Wherever a method is named below, the value is a machine-learned estimate of what it would give, not a calculation or measurement. Some random noise has been added.

With estimated HSE06 hybrid DFT, the pair binding energy (positive means attraction) for neutral defects for a nearest-neighbor Y_Ge–S_Ge pair in germanium is about 2.94 eV.
For Ni on Ge's site next to interstitial N in diamond-cubic Ge (Fd-3m), estimated HSE06 hybrid DFT gives the binding energy (positive if they attract) (between neutral defects) as 1.29 eV.
In this work, the binding energy Eb for neutral pair from neutral constituents (isolated defects minus complex) for a nearest-neighbor Hf_Si–Zn_Si pair in Si at the estimated HSE06 hybrid DFT level is 1.2 eV.
For the complex formed by an interstitial gold atom and manganese on a lattice site in α-germanium, the estimated HSE06 hybrid DFT binding energy of the complex (energy released on pairing) for neutral pair from neutral constituents is 1.8 eV.
According to estimated HSE06 hybrid DFT, the binding energy of the complex (positive if bound) for neutral pair from neutral constituents for the Pt-Nb pair (Pt(Si)–Nb(i)) in zincblende Si0.5Ge0.5 (chemically ordered alloy) equals about 1.5 eV.
In this work, the pair binding energy for neutral defects (energy cost of separating the pair) for a silver interstitial next to a substitutional zinc dopant in Si at the estimated HSE06 hybrid DFT level is 1.57 eV.
The entry for the Pt_i defect attached to a single P3V defect in α-germanium records the estimated HSE06 hybrid DFT incremental binding energy (separate cluster and interstitial minus the combined complex, all neutral) as 3.90 eV.
Turning to a single Be2MgV defect in germanium (Ge), the estimated HSE06 hybrid DFT total neutral-cluster binding energy amounts to 2.8 eV.
The short answer is that the estimated HSE06 hybrid DFT binding energy (positive if they attract) (between neutral defects) for Li on Ge's site next to interstitial Au in diamond-cubic Ge (Fd-3m) is 3.48 eV.
